compound	functional	remark	Schottky barrier Φn [eV]
La4Rh3 on GaN(10-10)	ML-r2SCAN with HSE06 band edges	this method failed a lab check	0.94
PtAl2 deposited on diamond(111)	ML-r2SCAN with HSE06 band edges	this method failed a lab check	4.48
Sc3Si5 deposited on diamond(111)	ML-r2SCAN with HSE06 band edges	this method failed a lab check	4.17
HfN deposited on BP(110)	ML-r2SCAN with HSE06 band edges	this method failed a lab check	1.39
TaRh3 deposited on AlN(10-10)	ML-r2SCAN with HSE06 band edges	this method failed a lab check	2.93
Sc3CoC4 deposited on diamond(111)	ML-r2SCAN with HSE06 band edges	this method failed a lab check	4.23
LaPd3 deposited on β-Ga2O3(-201)	ML-r2SCAN with HSE06 band edges	this method failed a lab check	-0.01
WC deposited on N-terminated diamond(100)	ML-r2SCAN with HSE06 band edges	this method failed a lab check	3.16
Ta3B4 on In2AsP(001)	ML-r2SCAN with HSE06 band edges	this method failed a lab check	0.02
HfCo2 on Si(001)	ML-r2SCAN with HSE06 band edges	this method failed a lab check	0.42
W5Si3 deposited on 6H-SiC(0001)	ML-r2SCAN with HSE06 band edges	this method failed a lab check	1.14
Ca5Au2 deposited on β-Ga2O3(-201)	ML-r2SCAN with HSE06 band edges	this method failed a lab check	-0.24
SrGe on 6H-SiC(0001)	ML-r2SCAN with HSE06 band edges	this method failed a lab check	0.51
Mo3Os deposited on β-Ga2O3(100)	ML-r2SCAN with HSE06 band edges	this method failed a lab check	0.38
Fe3Si deposited on GaN(000-1)	ML-r2SCAN with HSE06 band edges	this method failed a lab check	0.50
NiSi on AlGaN2(0001)	ML-r2SCAN with HSE06 band edges	this method failed a lab check	1.72
Ta5B6 deposited on 3C-SiC(110)	ML-r2SCAN with HSE06 band edges	this method failed a lab check	0.66
Pd3B deposited on BeTe(001)	ML-r2SCAN with HSE06 band edges	this method failed a lab check	1.86
ScIr2 deposited on 4H-SiC(000-1)	ML-r2SCAN with HSE06 band edges	this method failed a lab check	1.09
ZrH deposited on Ga2AsP(001)	ML-r2SCAN with HSE06 band edges	this method failed a lab check	0.90
CuS deposited on 3C-SiC(110)	ML-r2SCAN with HSE06 band edges	this method failed a lab check	0.26
Cr3Ge deposited on O-terminated diamond(110)	ML-r2SCAN with HSE06 band edges	this method failed a lab check	3.04
ScRu on AlSb(001)	ML-r2SCAN with HSE06 band edges	this method failed a lab check	0.85
NiSb2 on GaAs(001)	ML-r2SCAN with HSE06 band edges	this method failed a lab check	0.79
ZrCu5 deposited on AlN(0001)	ML-r2SCAN with HSE06 band edges	this method failed a lab check	2.75
Pt2Sn3 deposited on Si(100)	ML-r2SCAN with HSE06 band edges	this method failed a lab check	0.71
Y2Au on AlN(0001)	ML-r2SCAN with HSE06 band edges	this method failed a lab check	2.54
ErZn12 deposited on c-BN(001)	ML-r2SCAN with HSE06 band edges	this method failed a lab check; 4f levels left out	3.20
MoP deposited on InAs(100)	ML-r2SCAN with HSE06 band edges	this method failed a lab check	-0.35
Zr5Si3 deposited on Ge(100)	ML-r2SCAN with HSE06 band edges	this method failed a lab check	0.50
RhSn deposited on InGaP2(110)	ML-r2SCAN with HSE06 band edges	this method failed a lab check	0.91
ScCu2Ga on CdZnTe2(001)	ML-r2SCAN with HSE06 band edges	this method failed a lab check	0.38